Output of a DFT surrogate for materials that may not exist:

ML-r²SCAN run on rhombohedral IrCeH6 [R-3m] finished: CBM effective mass = 20.1 mₑ
ML-r2SCAN and r2SCAN+rVV10 run on HfSeSICl [P3m1] finished: total (electronic + ionic) dielectric constant = 8.4
ML-r2SCAN+rVV10 run on cubic Mg2Na3SbSe4S2 [F-43m] finished: predicted band-gap energy = 1.02 eV
ML-r²SCAN run on Zr5Ge3–AlGaN2 (0001) interface finished: interface energy = 0.80 J/m²
ML-r²SCAN run on SrTeZrO6 [P-31c] finished: ΔE_f = -2.52 eV atom⁻¹
ML-r²SCAN run on Ni(H) alloy at 800 K finished: ΔG_seg (bulk → GB) = -0.27 eV
ML-r2SCAN+rVV10 run on CaYTe2 [Fd-3m] finished: modulus of elasticity in shear = 30.5 GPa
ML-HSE06 run on orthorhombic HfRbPSe [Pmmn] finished: predicted band-gap energy = 0.52 eV